These calculated values have been blurred a little, so none is exact.

The predicted highest transition state energy for dopant hopping for diffusion of the N_S-Vac_S complex in S1 Zn1 (No. 216, zinc-blende, -1 charge state) (remark: The lowest form's or the saddle's largest moves, in the smaller cell and then in HSE06, add up to over 0.8 Å, so HSE06's value is less sure), using approximate DFT (r2SCAN), is 3.51 eV.
At the approximate hybrid DFT (HSE06) level, the pair binding energy (E_F = E_v + E_g/2, isolated defects minus complex) for the Na-Pt pair (Naᵢ–Pt_Si) in diamond cubic Si is 0.45 eV.
If approximate r2SCAN+rVV10 with HSE06 band edges is used for cubic Dy₂O₃(110) on orthorhombic GeAsSe(001) (remark: 4f levels left out), the resulting CBO (Dy₂O₃ − GeAsSe) is 3.4 eV.
With approximate PBE0, the pair binding energy (F_O• + Hᵢ• → (F_O-Hᵢ)••, isolated defects minus complex) for the H-F pair (Hᵢ–F_O) in sinoite (Si₂N₂O) is about -0.81 eV.
For cubic NdS(100) on a rhombohedral NaNO₃(101̄4) substrate (remark: this method failed a lab check: a barrier's change between two metals on one substrate; 4f levels left out), approximate r2SCAN+rVV10 with HSE06 band edges gives the E_F − E_v at the interface as 4.59 eV.
The approximate r2SCAN (Ansatz, on a learned potential's structure, cutoff ev: 700, mesh ang: 32) functional places the segregation energy per defect for a Σ11(332) grain boundary in Cu with C in hole 1 and O for its roomy atom at about -0.88 eV.
Applied to the junction between GaAs₁₋ₓPₓ (x = 0.125) and AlₓGa₁₋ₓAs (x = 0.3125), (110) orientation, at the in-plane lattice constant of GaAs, approximate HSE06+SOC gives the VBO (GaAs₀.₈₇₅P₀.₁₂₅ − Al₀.₃₁₂₅Ga₀.₆₈₇₅As) as about 0.39 eV.
The approximate r2SCAN+rVV10 with HSE06 band edges value of the CBO (WS₂ − Cu₂WS₄) for a WS₂/Cu₂WS₄ van der Waals heterostructure is about -0.07 eV.
Density functional theory with approximate DFT (r2SCAN) puts the upper limit on E_mig for 3D diffusion for Wᵢ diffusion in Hf1 O2 (No. 14, monoclinic, +2 charge state) (remark: The program warned of excitonic_instability at the lowest form or on the highest hop, so an electronic state may not be the lowest; At the highest saddle the closed shell isn't the lowest electronic state; If the spin changes on the way, to 2 unpaired electrons, the barrier in r2SCAN could be as low as 2.65 eV; If the spin changes on the way, to 2 unpaired electrons, the barrier in HSE06 could be as low as 2.78 eV) at about 3.82 eV.
Estimated E_F − E_v at the interface for cubic TbAs(100) on an orthorhombic BaBr₂(001) substrate (remark: this method failed a lab check: a barrier's change between two metals on one substrate; 4f levels left out) (approximate r2SCAN+rVV10 with HSE06 band edges): 2.96 eV.
The approximate DFT (r2SCAN) data give the unrelaxed work of separation for a Hf₃Al gate electrode on ZrO₂ (remark: a learned potential made the glass) as about 4.20 J/m2.
At the approximate DFT (r2SCAN) level, the band offset shift (Ge − Si) for Sn in place of Ge or Si at the interface of Ge on Si(001) (1.69×10¹⁴ per cm²) is 0.0 eV.
This section concerns C on O's site next to Nb on Hf's site in monoclinic HfO2 (P21/c), whose ΔE relative to the closest pair (lowest found, q = -1, d = 4.02 Å) in approximate DFT (r2SCAN) is 1.17 eV.
In approximate PBE0, the pair binding energy (Sr_Hf• + Ta_Hf• → (Sr_Hf-Ta_Hf)••, isolated defects minus complex) associated with Sr on Hf's site next to Ta on Hf's site in HfZrO4 (Pc, an ordered alloy) (remark: the host may rearrange around Sr_Hf–Ta_Hf(+2); the host may rearrange around Sr_Hf(+1)) is 0.27 eV.
Entry for Ge on (001) Si with B substitution for either Ge or Si at the interface (0.84 × 10¹⁴ atoms per square centimeter): approximate DFT (r2SCAN) E(impurity at interface) − E(impurity in bulk Si) = -0.37 eV.
For Li as an interstitial at the interface of Ge on Si0.25Ge0.75(001) (1.59×10¹⁴ per cm²) (remark: the alloy is an ordered stand-in), approximate DFT (r2SCAN) gives the E(impurity at interface) − E(impurity in bulk Ge) as 0.0 eV.
With approximate hybrid DFT (HSE06), the migration barrier for 3D percolation for Pᵢ diffusion in Ge1 O2 (No. 136, rutile, +3 charge state) is 2.59 eV.
For the pair binding energy (Si_Ga• + Zn_Ga′ → (Si_Ga-Zn_Ga)×, isolated defects minus complex) for the Zn-Si pair (Zn_Ga–Si_Ga) in zincblende GaP (No. 216), the approximate hybrid DFT (HSE06) value is about 0.9 eV.
